At the ML-r²SCAN level, Sn$_5$Ir$_5$Os$_3$Ta$_8$Li$_3$Ge$_3$ (Pmm2, #25) (temperature: 300) shows a mean lattice thermal conductivity with one isotope of each element at 300 K by the Boltzmann equation in r2SCAN of 15 W/(m K).
According to ML-r2SCAN+U, SrFe2F6 (C2/m) (at 300 K) has an isotopically pure lattice thermal conductivity of 2.5 W/(m K).
At the ML-r2SCAN+rVV10 level, Hg$_9$Ga$_6$CdS$_{20}$ (P31m, #157) shows a mean lattice thermal conductivity with one isotope of each element at 300 K by the Boltzmann equation in r2SCAN of 0.6 W/(m K).
At the ML-r2SCAN+rVV10 level, Mg3Zn5Hg2Te10 (Cm) (at 300 K) shows an isotopically pure lattice thermal conductivity of 1.7 W/(m K).
According to ML-r2SCAN+U, AgMnF₆ (P6̄, no. 174) (at 300 K) has an isotopically pure lattice thermal conductivity of 2.4 W/(m K).
At the ML-r²SCAN level, Li8Ga2As2S3O7 (P-1) (at 300 K) shows an isotopically pure lattice thermal conductivity of 4 W/(m K).
According to ML-r²SCAN, BeHo$_2$Te$_4$ (Fd$\bar{3}$m, #227) (temperature: 300) has a mean lattice thermal conductivity with one isotope of each element at 300 K by the Boltzmann equation in r2SCAN of 3.1 W/(m K).
At the ML-r²SCAN level, orthorhombic inverse perovskite Sr$_3$SiO shows a mean lattice thermal conductivity with one isotope of each element at 300 K by the Boltzmann equation in r2SCAN of 2.4 W/(m K).
According to ML-r²SCAN, Th$_3$GeO$_4$ (R$\bar{3}$m, #166) (temperature: 300) has a mean lattice thermal conductivity with one isotope of each element at 300 K by the Boltzmann equation in r2SCAN of 7 W/(m K).
According to ML-r2SCAN+rVV10, ScAs$_3$S$_6$ (P3, #143) (temperature: 300 K) has an isotopically pure lattice thermal conductivity of 1.9 W/(m K).
At the ML-r²SCAN level, VLi$_2$Cs$_4$PS$_8$ (Fddd, #70) (temperature: 300 K) shows an isotopically pure lattice thermal conductivity of 0.4 W/(m K).
At the ML-r2SCAN+rVV10 level, PdCs$_2$As$_2$Se$_5$ (C2/c, #15) (temperature: 300) shows a mean lattice thermal conductivity with one isotope of each element at 300 K by the Boltzmann equation in r2SCAN of 0.4 W/(m K).